Estimates for ideal, clean interfaces

Crystal & Functional & Remark & Work of separation [J/m²] \\
\hline
Au (110)/IrSi (010) stack & ML-estimated r2SCAN+rVV10 & - & 2.62 \\
AlN (10−10)–Sr (001) interface & ML-estimated r2SCAN+rVV10 & this method failed its lab check & 1.42 \\
I-42m V3S(110) on Im-3m Ra(110) & ML-estimated r2SCAN+rVV10 & - & 1.4 \\
Pnma Ni2Si(001) on P63/mcm Mn5Ge3(10-10) & ML-estimated r2SCAN+rVV10 & - & 3.17 \\
V2AlC (10-10)/BiF3 (010) stack & ML-estimated r2SCAN+rVV10 & this method failed a lab check: work of separation & 0.81 \\
TiSb2 (101)/LaZn5 (10-10) stack & ML-estimated r2SCAN+rVV10 & - & 2.12 \\
Ta2C (01−12)–Mg (0001) interface & ML-estimated r2SCAN+rVV10 & this method has passed no lab check, and failed one on pairs that react & 2.57 \\
PaAs2 (001)/Rb2O (111) stack & ML-estimated r2SCAN+rVV10 & this method failed a lab check: work of separation & 0.4 \\
MoSi2 (001)/Pr (0001) stack & ML-estimated r2SCAN+rVV10 & - & 3.34 \\
Sr (0001)/Y3TaO7 (110) stack & ML-estimated r2SCAN+rVV10 & this method failed a lab check: work of separation & 1.05 \\
Pm-3m RuAl(100) on P21/m Nb2Se3(10-1) & ML-estimated r2SCAN+rVV10 & - & 2.53 \\
P63/mmc Ti2GaC(0001) on R-3c LaCuO3(11-20) & ML-estimated r2SCAN+rVV10 & - & 7.5 \\